Estimates, from a fitted model

For each compound: ML-estimated band gap [eV]; ML-estimated melting point T_m [K]; ML-estimated Debye temperature [kelvins]; ML-estimated Young's modulus [gigapascals]
AgCl0.52Br0.48 2.75 689 149 22
MoBr<sub>1.5</sub>F<sub>4.5</sub> 2.39 386 164 17
FeTi<sub>2</sub>S<sub>2</sub>(AsS<sub>4</sub>)<sub>2</sub> 1.13 911 270 46
Ca<sub>4</sub>MgFe<sub>5</sub>S<sub>3</sub>O<sub>18</sub> 3.03 1370 474 100
Sb(LaO<sub>2</sub>)<sub>3</sub> 3.37 1882 317 100
silver thallium cesium iodide (AgTl<sub>0.6</sub>Cs<sub>1.4</sub>I<sub>3</sub>) 2.83 711 99.4 17
aluminum gallium arsenide (Al<sub>0.9</sub>Ga<sub>0.1</sub>As) 2.25 1722 380 100
K0.96Ba0.04Sb 0.85 895 160 20
Ar<sub>0.76</sub>Sr<sub>0.24</sub> 5.31 314 110 7.4
LaNd3S6 2.30 1935 289 90
La<sub>2</sub>FeIr<sub>0.8</sub>Ti<sub>0.2</sub>O<sub>6</sub> 1.21 1909 367 150
lithium dysprosium zinc oxide (LiDyZnO<sub>3</sub>) 4.39 1716 425 140
Al<sub>0.135</sub>Ga<sub>0.365</sub>In<sub>0.5</sub>P<sub>0.92</sub>Sb<sub>0.08</sub> 1.80 1270 344 100
LaNaSO 4.03 1683 325 90
Mg<sub>3</sub>Sb<sub>1.56</sub>Bi<sub>0.44</sub> 0.40 1229 212 39
beryllium rhodium oxide (BeRh<sub>2</sub>O<sub>4</sub>) 2.17 1969 515 220
SrSe<sub>0.9</sub>S<sub>0.1</sub> 3.75 2183 265 72
AgHgSiSe 1.23 827 157 44
zinc manganese gallium selenide (Zn<sub>0.09</sub>Mn<sub>0.91</sub>Ga<sub>2</sub>Se<sub>4</sub>) (I-4) 2.56 1280 237 55
Rb3PSe4 2.60 912 138 16
Ce<sub>0.97</sub>Sm<sub>0.03</sub>HC<sub>3</sub>O<sub>6</sub> 3.24 878 325 45
Fe<sub>2</sub>Nb<sub>0.02</sub>S<sub>6</sub>V<sub>2.98</sub> 0.46 1514 372 110
PbTe0.55Se0.35O0.01S0.09 0.32 1146 166 61
Cr<sub>0.15</sub>Mg<sub>1.85</sub>InTaO<sub>6</sub> 3.66 2166 508 220
LiNaLaNbO<sub>5</sub> 4.39 1637 432 120
BaAg<sub>2</sub>Ge<sub>0.25</sub>Si<sub>0.75</sub>S<sub>4</sub> 2.36 1251 223 49
samarium dysprosium zinc bromide (Sm<sub>2</sub>DyZn<sub>2</sub>Br<sub>13</sub>) 4.04 768 153 27
Na<sub>2</sub>AuSbO<sub>0.24</sub>S<sub>2.76</sub> 2.08 804 179 28
bismuth lithium selenide (BiLiSe<sub>2</sub>) 0.21 1120 204 52
NaYbTe<sub>2</sub>O<sub>6</sub> 3.17 1261 293 71
niobium vanadium oxide (Nb<sub>0.75</sub>V<sub>0.25</sub>O<sub>2</sub>) 0.39 1922 568 220
Ga3GdS6 2.80 1354 285 67